Surrogate-model predictions

[ML-estimated r2SCAN+rVV10] AlO2H(100) deposited on BaZnOS(010): work of separation = 0.36 J/m²